Surrogate-model predictions

## diamond-cubic Ge in Fd-3m, Te on Ge's site next to Te on Ge's site
ML-estimated HSE results
binding energy (positive if they attract) (between neutral defects): -0.13 eV

## C in Fd-3m, N on C's site next to Si on C's site
ML-estimated HSE results
remark: shallow levels aren't counted
transition level above valence band (+1/0): 3.58 eV